BaO2 (barium dioxide) in P63/mmc, #194, (10-13) surface | ML-r2SCAN+rVV10 | ionization potential (IP): 3.3 eV
SnZnAg2Se3S (010) in Pc, #7 | ML-r²SCAN | ionization potential (IP): 5.8 eV
YScP2WO11 (112) in I-4m2, #119 | ML-r²SCAN | ionization potential (IP): 7.5 eV
Si2P3H (110) in Cc, #9 | ML-r²SCAN | ionization potential (IP): 5.6 eV
Cd3O2Se (110) in Cmc21, #36 | ML-r²SCAN | ionization potential (IP): 6.0 eV
PtTiO4 (11-1) in P2/c, #13 | ML-r²SCAN | ionization potential (IP): 6.6 eV
MgSb2 in P43212, (101) surface | ML-r²SCAN | ionization potential (IP): 4.7 eV
V2RbAsO8 (10-12) in P-3, #147 | ML-r²SCAN | ionization potential (IP): 7.9 eV